These calculated values have been blurred a little, so none is exact

{"compound": "cubic BN", "system": "vacancy of B next to a vacancy of N", "method": "approximate HSE06", "ε(+1/0) − E_V [eV]": 2.09}
{"compound": "TiN", "space_group": "Fm-3m", "system": "vacancy-mediated Au diffusion, rock-salt, on Ti's site, paired with a vacancy of Ti", "method": "approximate r2SCAN", "migration barrier (in all three dimensions) [eV]": 4.85}
{"compound": "wurtzite AlN", "space_group": "P63mc", "system": "Ti_Al substitutional defect with Y on the Al sublattice as its nearest neighbour", "method": "approximate HSE06", "energy lowering upon pairing, Ti_Al(0) + Y_Al(0) → Ti_Al–Y_Al(0) [eV]": -0.08}
{"compound": "HfZrO4", "space_group": "Pc", "system": "C at an O site next to Ga in place of one Hf atom, an ordered alloy", "method": "approximate HSE06", "distance of the +3/+1 level below the conduction band [eV]": 2.94}
{"compound": "baddeleyite-type HfO2", "system": "C on O's site next to interstitial Li", "method": "approximate HSE06", "remark": "the host may rearrange around C_O–Li_i(+7); C_O–Li_i(+7) may not be converged; C_O–Li_i(+5) may not be converged", "thermodynamic +7/+5 level above the valence band [eV]": 2.02}
{"compound": "2H-WS2", "system": "1NN complex of O at a site normally held by S with Re at a site normally held by W", "method": "approximate HSE06", "remark": "the donor level of Re_W is probably too deep", "fixed-charge binding energy (q = +1) [eV]": -0.27}
{"compound": "wurtzite ZnO", "system": "Ag at a site normally held by Zn directly beside one F atom in place of a host O atom", "method": "approximate HSE06", "binding energy at E_F = mid-gap [eV]": 0.96}
{"compound": "4H-SiC", "system": "one P atom in place of a host Si atom with the H_i defect as its nearest neighbour", "method": "approximate HSE06", "position of the +2/0 level above the VBM [eV]": 1.26}
{"compound": "α-Al2O3", "space_group": "R-3c", "system": "Mg_Al-H_i complex", "method": "approximate HSE06", "reaction energy gain for Mg_Al(-1) + H_i(-1) → Mg_Al–H_i(-2) [eV]": -0.18}
{"compound": "GeO2", "space_group": "P42/mnm", "system": "diffusing In interstitials carrying total charge +3, rutile", "method": "approximate r2SCAN", "remark": "In r2SCAN a form with the displaced host atom further from the guest, or the host further rearranged, lies up to 0.5 eV below the lowest compact form", "kinetic barrier to long-range diffusion (along [0 0 1]) [eV]": 0.76}
{"compound": "zinc-blende GaAs", "system": "S substituting for As with substitutional B on the Ga site as its nearest neighbour", "method": "approximate HSE06", "energy lowering upon pairing, B_Ga(0) + S_As(+1) + e⁻ → B_Ga–S_As(0) [eV]": -0.11}
{"compound": "wurtzite BeO", "system": "H interstitial next to an extra, interstitial H atom", "method": "approximate HSE06", "binding energy with the Fermi level at the valence band's top [eV]": -0.59}
{"compound": "hexagonal La2O3", "system": "F on O's site next to a vacancy of La", "method": "approximate HSE06", "remark": "F_O–v_La can rearrange into a lower defect", "transition level above valence band (-2/-3) [eV]": 5.17}
{"compound": "MgO", "space_group": "Fm-3m", "system": "mobile interstitial Be [+2], rock-salt", "method": "approximate r2SCAN", "long-range migration barrier (in all three dimensions) [eV]": 2.8}
{"compound": "monoclinic ZrO2", "space_group": "P21/c", "system": "N_O-Y_Zr pair", "method": "approximate HSE06", "ε(+1/-2) above the valence band maximum [eV]": 1.29}
{"compound": "beta-Si3N4", "space_group": "P63/m", "system": "H at an interstitial site with C on the N sublattice as its nearest neighbour", "method": "approximate HSE06", "pair binding energy at total charge 0 [eV]": 1.81}
{"compound": "wurtzite GaN", "space_group": "P63mc", "system": "substitutional boron on the gallium sublattice paired with calcium replacing a gallium atom", "method": "approximate HSE06", "binding energy (positive if they attract) (B_Ga(+1) + Ca_Ga(0) → B_Ga–Ca_Ga(+1)) [eV]": 0.94}
{"compound": "bixbyite Sc2O3", "system": "vacancy-assisted Cl on O sites (with V_O) carrying total charge +1", "method": "approximate r2SCAN", "remark": "At the lowest form or the saddle a carrier is only weakly bound, and spreads over much of the supercell", "activation energy for migration (in all three dimensions) [eV]": 2.52}
{"compound": "diamond cubic Si", "space_group": "Fd-3m", "system": "Sn_Si-Co_i pair", "method": "approximate HSE06", "remark": "at or just beyond a band edge in HSE06", "+1/0 ionization level above the VBM [eV]": 0.97}
{"compound": "zircon, ZrSiO4", "system": "substitutional Al on the Si site adjacent to a single N atom replacing O", "method": "approximate HSE06", "remark": "Al_Si–N_O(+6) has rearranged away from the named sites; Al_Si–N_O(+6) may not be converged; N_O(+5) can rearrange into a lower defect; N_O(+5) may not be converged; the host may rearrange around N_O(+5)", "association energy for Al_Si(+1) + N_O(+5) → Al_Si–N_O(+6) [eV]": 5.62}
{"compound": "Y2O3", "space_group": "Ia-3", "system": "diffusing Ta interstitials [+5], bixbyite", "method": "approximate HSE06", "remark": "r2SCAN's barrier changed by -0.42 eV from the smaller supercell to the larger, so it may not be converged in the cell's size; In r2SCAN a form with the displaced host atom further from the guest, or the host further rearranged, lies up to 0.8 eV below the lowest compact form", "migration barrier (in all three dimensions) [eV]": 1.68}
{"compound": "crystalline InGaZnO4, with Ga and Zn ordered in rows", "system": "vacant O site beside an O vacancy", "method": "approximate HSE06", "complex binding energy, v_O(0) + v_O(+2) → v_O–v_O(+2) [eV]": 0.96}
{"compound": "cubic ZnS", "system": "first-neighbour pair formed by substitutional Ag on the Zn site and the Zn monovacancy", "method": "approximate HSE06", "remark": "Ag_Zn–v_Zn can rearrange into a lower defect", "pair binding energy for a Fermi level at the conduction band's bottom [eV]": -1.04}
{"compound": "ZrN", "space_group": "Fm-3m", "system": "As_N–V_N complex, rock-salt", "method": "approximate r2SCAN", "migration enthalpy (in all three dimensions) [eV]": 3.43}
{"compound": "orthorhombic Si2N2O", "system": "Al on the Si site next to a N vacancy", "method": "approximate HSE06", "remark": "Al_Si–v_N can rearrange into a lower defect; v_N can rearrange into a lower defect", "binding energy of the complex formed via Al_Si(-1) + v_N(-1) → Al_Si–v_N(-2) [eV]": -0.78}
{"compound": "β-Ga2O3", "system": "Hf on Ga's site next to a vacancy of O", "method": "approximate HSE06", "binding energy associated with Hf_Ga(+1) + v_O(0) → Hf_Ga–v_O(+1) [eV]": -0.9}
{"compound": "C", "space_group": "Fd-3m", "system": "Al at a C site next to S on the C site", "method": "approximate HSE06", "pair binding energy for a Fermi level at the valence band's top [eV]": 1.38}
{"compound": "SiGe, ordered as zinc blende (the real alloy is random)", "system": "nearest-neighbor pair of P in place of one Ge atom and B in place of one Si atom", "method": "approximate HSE06", "remark": "B_Si–P_Ge(0) can rearrange into a lower defect; B_Si(-1) can rearrange into a lower defect", "neutral binding energy [eV]": 1.32}
{"compound": "rhombohedral LaAlO3", "system": "N_O-N_O complex", "method": "approximate HSE06", "complex binding energy with E_F at the conduction band's bottom [eV]": -0.42}
{"compound": "W", "space_group": "Im-3m", "system": "nitrogen migration by the interstitial mechanism, bcc", "method": "approximate r2SCAN", "migration barrier (in all three dimensions) [eV]": 1.26}
{"compound": "α-quartz SiO2", "system": "+2 state of Cr(i), unpaired electrons: 4", "method": "approximate r2SCAN", "diffusion barrier (along [0 0 1]) [eV]": 0.33}
{"compound": "tetragonal SrTiO3", "space_group": "I4/mcm", "system": "Al_Ti-V_O pair", "method": "approximate HSE06", "remark": "sensitive to the host's soft mode; the perfect host can distort, which the reference lacks", "energy released by the reaction Al_Ti(0) + v_O(+2) → Al_Ti–v_O(+2) [eV]": 0.45}